compound  method  remark  n-type Schottky barrier height [eV]
Mo2C(111)/Sr4As2O(001)  ML-r2SCAN+rVV10 with HSE06 band edges  this method failed a lab check  0.3
TiRe(111)/BaAgSb(10-10)  ML-r2SCAN+rVV10 with HSE06 band edges  this method failed a lab check  0.5
Fm-3m Ni(100) on C2/c MgGeO3(110)  ML-r2SCAN+rVV10 with HSE06 band edges  this method failed a lab check  0.7
Fm-3m LaMg3(111) on Fm-3m CaO(100)  ML-r2SCAN+rVV10 with HSE06 band edges  this method failed a lab check  1.0
Cu(100)/ZnSiO3(010)  ML-r2SCAN+rVV10 with HSE06 band edges  this method failed a lab check  1.9
CoGa(110)/Cu2WS4(001)  ML-r2SCAN+rVV10 with HSE06 band edges  this method failed a lab check  0.7
CoSi2(111)/Pr2O2Se(0001)  ML-r2SCAN+rVV10 with HSE06 band edges  this method failed a lab check; 4f levels left out  1.0
Cr(100)/HfSiO4(100)  ML-r2SCAN+rVV10 with HSE06 band edges  this method failed a lab check  2.2
Ir3Si(101)/AlGaN2(010) [wurtzite (10-10)]  ML-r2SCAN+rVV10 with HSE06 band edges  this method failed a lab check  2.2
Au(111)/Sr2GeSe4(010), lattice match 3  ML-r2SCAN+rVV10 with HSE06 band edges  this method failed a lab check  1.4
W2C(010)/TiO2(101) (P4_2/mnm)  ML-r2SCAN+rVV10 with HSE06 band edges  this method failed a lab check  0.7
NiSi2(111)/CaO(100)  ML-r2SCAN+rVV10 with HSE06 band edges  this method failed a lab check  1.5
Au(100)/Sr2PdO3(001)  ML-r2SCAN+rVV10 with HSE06 band edges  this method failed a lab check  1.0
ZrH2(101)/CoAl2O4(111)  ML-r2SCAN+rVV10 with HSE06 band edges  this method failed a lab check  2.6
W2B(211)/MgSiAs2(101)  ML-r2SCAN+rVV10 with HSE06 band edges  this method failed a lab check  0.9
Pnma PtGe(001) on P-4m2 InGaSb2(112) [zincblende (110)]  ML-r2SCAN+rVV10 with HSE06 band edges  this method failed a lab check  0.1